Estimates from a network trained on simulations

ML-r2SCAN+rVV10 run on fluorite CaF2 (110) with a triclinic Nb2Se9 (010) overlayer, lattice match 2 (remark: this method failed a lab check) finished: interface separation energy = 0.23 J/m²
ML-r2SCAN+rVV10 run on fcc Cu (111) with a cubic Li2Se (110) overlayer, lattice match 4 (remark: this method failed a lab check) finished: interface separation energy = 1.19 J/m²